Estimated by a model fitted to DFT

Q: What does ML-r2SCAN+rVV10 give for a monoclinic Ta₂Se₃(101̄)/pyrite-type PdAs₂(110) stack?
A: The interface separation energy is 0.6 J/m².

Task: estimate the ML-r2SCAN+rVV10 result for a bcc Ta(100)/orthorhombic CaAg(111) stack.
Answer: interface separation energy 2.1 J/m²

Task: estimate the ML-r2SCAN+rVV10 result for a tetragonal ZnF₂(101)/orthorhombic BeSiN₂(100) stack.
Answer: interface separation energy 2.8 J/m²

Q: What does ML-r2SCAN+rVV10 give for a rhombohedral YOF(011̄2)/SiO₂(110) [I4̄2d] stack?
A: The interface separation energy is 2.1 J/m².

Q: What does ML-r2SCAN+rVV10 give for a hcp Lu(0001)/rhombohedral LiRhO₂(101̄4) stack (remark: this method failed a lab check: work of separation)?
A: The interface separation energy is 4.6 J/m².

Q: What does ML-r2SCAN+rVV10 give for a tetragonal FePd(101)/CsCl-type HoHg(111) stack?
A: The interface separation energy is 3.1 J/m².

Q: What does ML-r2SCAN+rVV10 give for a hexagonal PtSn(101̄0)/cubic CaSe(100) stack (remark: this method failed a lab check: work of separation)?
A: The interface separation energy is 0.8 J/m².

Task: estimate the ML-r2SCAN+rVV10 result for a bcc Li(110)/hexagonal GaN(101̄0) stack (remark: this method failed a lab check: work of separation).
Answer: interface separation energy 1.8 J/m²

Task: estimate the ML-r2SCAN+rVV10 result for a rock-salt LiF(100)/half-Heusler TaRuSb(110) stack.
Answer: interface separation energy 0.5 J/m²

Task: estimate the ML-r2SCAN+rVV10 result for a tetragonal TiGa₃(112)/orthorhombic MgSiN₂(010) stack (remark: this method failed a lab check: work of separation).
Answer: interface separation energy 2 J/m²

Q: What does ML-r2SCAN+rVV10 give for a bcc Na(111)/TaN(112̄0) [P6̄m2] stack?
A: The interface separation energy is 1.6 J/m².

Task: estimate the ML-r2SCAN+rVV10 result for a WC-type MoP(0001)/orthorhombic Hf₃AlN(001) stack.
Answer: interface separation energy 4.7 J/m²

Task: estimate the ML-r2SCAN+rVV10 result for a PbFCl-type NdSF(001)/perovskite PrScO₃(100) stack.
Answer: interface separation energy 1 J/m²

Task: estimate the ML-r2SCAN+rVV10 result for a tetragonal Mn₂Au(001)/cubic HfN(100) stack.
Answer: interface separation energy 3.6 J/m²

Q: What does ML-r2SCAN+rVV10 give for Cu(001)/WO₃(010) (remark: this method failed a lab check: a work of adhesion's change between two substrates)?
A: The work of interfacial separation per unit area is 0.9 J/m².

Task: estimate the ML-r2SCAN+rVV10 result for Pnma Ca2GeO4(100) on I4/mcm BaTe2(112).
Answer: interface separation energy 1 J/m²

Q: What does ML-r2SCAN+rVV10 give for Cmcm Pd3S(001) on Fm-3m BaF2(111) (remark: this method failed a lab check: work of separation)?
A: The interface separation energy is 0.6 J/m².

Task: estimate the ML-r2SCAN+rVV10 result for a hexagonal ZrB₂(101̄1)/monoclinic CuAl(112̄) stack.
Answer: interface separation energy 3.1 J/m²

Q: What does ML-r2SCAN+rVV10 give for Pm-3m LaSn3(100) on Cmcm La3TaO7(100) (remark: this method failed a lab check: work of separation)?
A: The interface separation energy is 1.1 J/m².

Task: estimate the ML-r2SCAN+rVV10 result for a bcc K(110)/hexagonal Hf(101̄0) stack.
Answer: interface separation energy 0.9 J/m²

Q: What does ML-r2SCAN+rVV10 give for a cubic PtAl(110)/cubic HfN(100) stack?
A: The interface separation energy is 2.6 J/m².

Q: What does ML-r2SCAN+rVV10 give for a cubic FeNi₃(111)/cubic VH₂(111) stack?
A: The interface separation energy is 3.6 J/m².

Q: What does ML-r2SCAN+rVV10 give for P63/mcm Zr5Al3C(0001) on Pm-3m TmAu(111)?
A: The interface separation energy is 3.1 J/m².

Q: What does ML-r2SCAN+rVV10 give for P21/m MoTe2(001) on P63/mmc Er(0001)?
A: The interface separation energy is 2.2 J/m².